LaYGe$_{3}$ (No. 8)
functional: ML-r2SCAN
modulus of elasticity in shear: 41 GPa

Sr6NiAl2 (P-62m)
functional: ML-r2SCAN
modulus of elasticity in shear: 11 GPa